Compound & Symmetry & Theory & Result \\
\hline
Sr$_6$Np$_2$AtO$_{12}$ & P2$_1$ & ML-DFT-HSE06 & predicted electronic band gap 2.58 eV \\
MnCoPt6 & C2/m & ML-DFT-r2SCAN & shear modulus G 85 GPa \\